At the ML-r2SCAN+rVV10 with HSE06 band edges level, Fm-3m PaN(111) on R-3m CuAlO2(01-12), fit 2 (remark: this method failed a lab check) shows a Schottky barrier height for electrons of 1.22 eV.